- Er2Cu0.6Fe0.4Ge4O12: ML-estimated atomic volume ~ 13.07 Å³ per atom

yeah ZnZrF₆ (zinc zirconium fluoride) has an ML-estimated shear modulus of 23.3 GPa

As discussed, the ML-estimated band gap of Sr3Ga2Te2S4 is 2.23 eV.

We note that Cd₂Sb₆ (cadmium antimonide) has an ML-estimated enthalpy of formation of -0.10 eV/atom.

Chapter 3 focuses on Mg₄SnGe₃ (magnesium tin germanide), with an ML-estimated stiffness coefficient C11 of 85 gigapascals.

Sr₅Al₃BrO₉ -> ML-estimated band-gap energy: 5.14 electronvolts

The ML-estimated electron work function of BaFe1.83Co0.17As2 lies near 1.76 eV.

-- ML-estimated Debye temperature of LaRuGe₃ (lanthanum ruthenium germanide) is 304 K

Input parameters for Ce2FeBiH16O15: ML-estimated volume per atom = 9.46 Å³

For the model, K₂PtI₅.₇Br₀.₃ gets an ML-estimated band gap of 1.73 eV.

For MnSi₂ (manganese silicide), the room-temperature ML-estimated shear modulus μ is 123 GPa.

The ML-estimated melting point of CdH₂ (cadmium hydride) equals 450 kelvins.